Estimated by a model fitted to DFT

ML-r2SCAN+rVV10 predicts that scandium monosilicide (010) on a scandium digermanide (001) substrate has a work of separation W_sep of 2 J/m².
ML-r2SCAN+rVV10 predicts that YPd3(111) on a rhombohedral barium titanate (11-20) substrate (remark: this method failed a lab check: work of separation) has a work of separation W_sep of 1.38 J/m².
ML-r2SCAN+rVV10 predicts that Pm-3m BaMoO3(111) on Im-3m Li(111) has a work of separation W_sep of 1.71 J/m².
ML-r2SCAN+rVV10 predicts that Ta3AlC2(0001) on a Rb2PtC2(10-10) substrate (remark: this method failed a lab check: work of separation) has a work of separation W_sep of 0.56 J/m².
ML-r2SCAN+rVV10 predicts that I4/mmm NbGa3(001) on Pnma NiGe(001) has a work of separation W_sep of 2.49 J/m².
ML-r2SCAN+rVV10 predicts that Ta3AlC2(0001) on a 4H silicon carbide (0001)A substrate (remark: this method failed a lab check: work of separation) has a work of separation W_sep of 5.38 J/m².
ML-r2SCAN+rVV10 gives P63/mmc Nb2AlC(0001) on I-42d AgGaSe2(103) (remark: this method failed a lab check: work of separation) a work of separation W_sep of 3.08 J/m².
ML-r2SCAN+rVV10 gives NbGa3(101) on an Y4C5(100) substrate a work of separation W_sep of 1.76 J/m².
ML-r2SCAN+rVV10 gives PdGa(111) on a bismuth ruthenate (111) substrate a work of separation W_sep of 1.85 J/m².
ML-r2SCAN+rVV10 gives Ru2Si(001) on a Cr3C(011) substrate a work of separation W_sep of 5.13 J/m².
ML-r2SCAN+rVV10 predicts that PdGa(110) on a Mo3Te4(10-11) substrate has a work of separation W_sep of 1.5 J/m².
ML-r2SCAN+rVV10 predicts that a film of tungsten(110) on lithium chloride (001) (rock salt structure) (remark: this method failed a lab check: a work of adhesion's change between two substrates) has a work of separation W_sep of 0.36 J/m².
ML-r2SCAN+rVV10 predicts that platinum(100) on an AgScO2(01-12) substrate (remark: this method failed a lab check: work of separation) has a work of separation W_sep of 1.78 J/m².
ML-r2SCAN+rVV10 gives a film of vanadium(110) on molybdenum dioxide (100) (tugarinovite structure) (remark: this method has passed no lab check, and failed one on pairs that react) a work of separation W_sep of 3.95 J/m².
ML-r2SCAN+rVV10 gives silica(001) (I-42d) on a scandium niobate (11-1) substrate a work of separation W_sep of 1.92 J/m².
ML-r2SCAN+rVV10 predicts that Ta2AlC(0001) on a lanthanum gallate (001) substrate (remark: this method failed a lab check: work of separation) has a work of separation W_sep of 2.9 J/m².
ML-r2SCAN+rVV10 gives Ti3Se4(10-10) on a lanthanum oxyselenide (0001) substrate (remark: this method failed a lab check: work of separation) a work of separation W_sep of 1.2 J/m².
ML-r2SCAN+rVV10 predicts that potassium hexachlorostannate (100) on an OsAl2(001) substrate has a work of separation W_sep of 0.42 J/m².
ML-r2SCAN+rVV10 gives dirhodium phosphide (110) on a copper tantalum sulfide (110) substrate (remark: this method failed a lab check: work of separation) a work of separation W_sep of 1.28 J/m².
ML-r2SCAN+rVV10 gives Fm-3m Co2FeAl(111) on Fm-3m K2PdCl6(111) (remark: this method failed a lab check: work of separation) a work of separation W_sep of 1.69 J/m².
ML-r2SCAN+rVV10 gives barium tungstate (101) on a RbAgO(110) substrate a work of separation W_sep of 0.76 J/m².
ML-r2SCAN+rVV10 gives copper gallium sulfide (101) on an indium fluoride (01-12) substrate a work of separation W_sep of 0.89 J/m².
ML-r2SCAN+rVV10 predicts that Sr(001) on WSi2(001) (molybdenum disilicide structure) (remark: this method has passed no lab check, and failed one on pairs that react) has a work of separation W_sep of 2.16 J/m².
ML-r2SCAN+rVV10 gives titanium monoboride (001) on an YGe3(010) substrate a work of separation W_sep of 3.55 J/m².
ML-r2SCAN+rVV10 predicts that strontium stannate (010) on a zinc selenide (100) substrate has a work of separation W_sep of 1.2 J/m².
ML-r2SCAN+rVV10 predicts that P-3m1 CaMg2N2(10-11) on Immm K2PtS2(001) has a work of separation W_sep of 0.63 J/m².
ML-r2SCAN+rVV10 predicts that P6/mmm YCu5(0001) on P42/mnm TaO2(100) has a work of separation W_sep of 2.04 J/m².
ML-r2SCAN+rVV10 predicts that hexagonal niobium nitride (10-10) on a digallium pentatelluride (121) substrate (remark: this method failed a lab check: work of separation) has a work of separation W_sep of 0.64 J/m².
ML-r2SCAN+rVV10 gives tantalum arsenide (103) on a diplatinum silicide (101) substrate a work of separation W_sep of 2.06 J/m².
ML-r2SCAN+rVV10 predicts that Fm-3m Pt(110) on P42/nmc HfO2(001) (remark: this method failed a lab check: work of separation) has a work of separation W_sep of 1.46 J/m².
ML-r2SCAN+rVV10 gives a film of lead(001) on B-ended molybdenum diboride (0001) (rhombohedral molybdenum diboride structure) (remark: this method has passed no lab check, and failed one on pairs that react) a work of separation W_sep of 1.43 J/m².
ML-r2SCAN+rVV10 predicts that tungsten diphosphide (010) on a scandium vanadate (110) substrate (remark: this method failed a lab check: work of separation) has a work of separation W_sep of 0.6 J/m².